Estimates for ideal, clean interfaces

{"formula": "film of hexagonal Tm(0001) on cubic BaZrO3(100)", "xc": "ML-predicted r²SCAN+rVV10", "remark": "this method failed a lab check: work of separation", "work of separation [J/m²]": 2.05}
{"formula": "I4/mcm Ni2B(101) on I4/mcm Mo5Si3(100)", "xc": "ML-predicted r²SCAN+rVV10", "work of separation [J/m²]": 4.67}
{"formula": "film of rhombohedral Pd20Te7(11-20) on hexagonal Hf(10-10)", "xc": "ML-predicted r²SCAN+rVV10", "work of separation [J/m²]": 4.24}
{"formula": "P63/mcm Ti5Si3(10-10) on I41/a BaWO4(101)", "xc": "ML-predicted r²SCAN+rVV10", "remark": "this method failed a lab check: work of separation", "work of separation [J/m²]": 1.06}
{"formula": "film of tetragonal Nb4N5(001) on cubic Cr3Si(100)", "xc": "ML-predicted r²SCAN+rVV10", "work of separation [J/m²]": 3.26}
{"formula": "film of cubic TmMg(110) on orthorhombic Ca2Si(011)", "xc": "ML-predicted r²SCAN+rVV10", "remark": "this method failed a lab check: work of separation", "work of separation [J/m²]": 1.42}
{"formula": "Fm-3m Al(111) on Fm-3m InTe(110)", "xc": "ML-predicted r²SCAN+rVV10", "work of separation [J/m²]": 0.86}
{"formula": "Fm-3m Cu(110) on R3m GeTe(11-20)", "xc": "ML-predicted r²SCAN+rVV10", "remark": "this method failed a lab check: work of separation", "work of separation [J/m²]": 1.87}
{"formula": "film of cubic CoSi2(111) on trigonal Ti2O(10-10)", "xc": "ML-predicted r²SCAN+rVV10", "work of separation [J/m²]": 4.31}
{"formula": "I-42d ZnGeAs2(100) on Pnnm InS(100)", "xc": "ML-predicted r²SCAN+rVV10", "work of separation [J/m²]": 0.32}
{"formula": "film of hexagonal YGa2(10-11) on orthorhombic IrGe(011)", "xc": "ML-predicted r²SCAN+rVV10", "work of separation [J/m²]": 2.49}
{"formula": "film of tetragonal MnAl(001) on orthorhombic SrHfO3(101)", "xc": "ML-predicted r²SCAN+rVV10", "remark": "this method failed a lab check: work of separation", "work of separation [J/m²]": 1.73}
{"formula": "film of hexagonal ZrB2(0001) on cubic Fe(111)", "xc": "ML-predicted r²SCAN+rVV10", "work of separation [J/m²]": 4.51}
{"formula": "film of cubic PdCu3(110) on cubic MgSe2(110)", "xc": "ML-predicted r²SCAN+rVV10", "remark": "this method failed a lab check: work of separation", "work of separation [J/m²]": 2.13}
{"formula": "Sc-terminated aluminium diboride-type ScB2(11−21)/CuZn(110) interface", "xc": "ML-predicted r²SCAN+rVV10", "remark": "this method has passed no lab check, and failed one on pairs that react", "work of separation [J/m²]": 2.09}
{"formula": "film of cubic CdS(100) on orthorhombic SrZrO3(101)", "xc": "ML-predicted r²SCAN+rVV10", "work of separation [J/m²]": 1.14}
{"formula": "film of cubic HoHg(100) on tetragonal Cu2HgGeS4(110)", "xc": "ML-predicted r²SCAN+rVV10", "remark": "this method failed a lab check: work of separation", "work of separation [J/m²]": 3.35}
{"formula": "film of cubic ZrW2(100) on hexagonal HfB2(11-20)", "xc": "ML-predicted r²SCAN+rVV10", "work of separation [J/m²]": 5.64}
{"formula": "film of rhombohedral Ni3C(11-23) on trigonal SnSe2(0001)", "xc": "ML-predicted r²SCAN+rVV10", "remark": "this method failed a lab check: work of separation", "work of separation [J/m²]": 1.87}
{"formula": "film of hexagonal ZrTe(10-10) on hexagonal Nb2GaC(0001)", "xc": "ML-predicted r²SCAN+rVV10", "work of separation [J/m²]": 2.41}
{"formula": "film of tetragonal NbIr(110) on rhombohedral Pd20Te7(01-12)", "xc": "ML-predicted r²SCAN+rVV10", "work of separation [J/m²]": 3.72}
{"formula": "film of cubic ZrN(100) on orthorhombic ZrSi2(001)", "xc": "ML-predicted r²SCAN+rVV10", "work of separation [J/m²]": 1.95}
{"formula": "film of tetragonal SrS2(112) on cubic NbFeSb(110)", "xc": "ML-predicted r²SCAN+rVV10", "work of separation [J/m²]": 2.33}
{"formula": "film of tetragonal ZnP2(001) on orthorhombic Rb2S3(100)", "xc": "ML-predicted r²SCAN+rVV10", "work of separation [J/m²]": 0.53}